Estimates for ideal, clean interfaces

Q: What does ML-r2SCAN+rVV10 give for a film of cubic TaC (100) on tetragonal CuAl<sub>2</sub> (101)?
A: The work per unit area to separate the interface into two free surfaces is 1.9 J m-2.

Task: estimate the ML-r2SCAN+rVV10 result for a film of cubic ScAs (100) on rock-salt NbN (100).
Answer: work per unit area to separate the interface into two free surfaces 1.4 J m-2